Approximate values: calculated results with some random noise added.

In approximate r²SCAN (VASP, relaxed, force limit: 0.01, spin orbit: False), the electron SBH shift associated with substitutional Sb on Ge site 3 of plane 4, with 1 Ge and 3 Si nearest neighbors, in sample 4 of an amorphous Ti0.50(Si,Ge)0.50 contact to Si0.5Ge0.5 is -0.47 eV.
Approximate r2SCAN puts the change in ΔE_v and ΔE_c (Si0.5Ge0.5 − Si) for Sn incorporated on Ge or Si sites at the boundary between the Si0.5Ge0.5 layer and the underlying Si(001) (0.84×10¹⁴/cm²) (remark: the alloy is an ordered stand-in) at 0.03 eV.
Within the approximate r2SCAN approximation, the binding energy E_b (energy released on pairing) for (Al_{Hf}–F_{O})^{0} from Al_{Hf}^{-} + F_{O}^{+} for F at the O position next to Al at the Hf position in HfO2 (Pca2_1) takes the value 0.6 eV.
Density functional theory with approximate r²SCAN+rVV10 puts the W_sep for CaTe(100) grown on Ta2O5(111) at about 0.4 J/m².
For an O vacancy next to La at the Hf position in hafnon (HfSiO4), we find the approximate HSE06 binding energy E_b (energy released on pairing) for neutral defects to be 3.7 eV.
Here the barrier height for holes going from ZnWO4 to ZnCN2 for ZnWO4(010) on ZnCN2(110) is given by approximate r²SCAN+rVV10 with HSE06 band edges as -1.0 eV.
Approximate r2SCAN predicts the upper-bound migration barrier for 3D percolation for vacancy-assisted diffusion of substitutional Cl on Se sites in bulk 2H-WSe2 (P6_3/mmc, q=+1) to be 5.0 eV.
The approximate HSE06 metastable charge-state transition level (0/-) referenced to the VBM for a Se vacancy next to Cl at the Se position in zincblende ZnSe (F-43m) (remark: the host may rearrange around Cl_Se–v_Se(0); the host may rearrange around Cl_Se–v_Se(-1)) is about 2.30 eV.
For C at the B position next to Be at the B position in h-BN, the approximate HSE06 binding energy E_b (energy released on pairing) for n-type limit, E_F = E_c is -0.03 eV.
With exchange and correlation described by approximate HSE06, the binding energy E_b (energy released on pairing) for neutral defects for Cl at the O position next to Cl at the O position in zincite (ZnO) is -0.65 eV.
For reference, the approximate r²SCAN (VASP, relaxed, k points: 4, spin orbit: False) E_seg (bulk → site) for the In-on-Si defect in atomic layer 4 (site 1, next to 4 Si atoms) of the Si/amorphous Pt0.50Si0.50 junction, sample 1 is about -0.45 eV.
The binding energy E_b (energy released on pairing) for neutral defects for H in an interstitial position next to C at the O position in ordered Hf0.5Zr0.5O2 (Pc, ordered arrangement of the alloy atoms), according to approximate HSE06, is 4.03 eV.
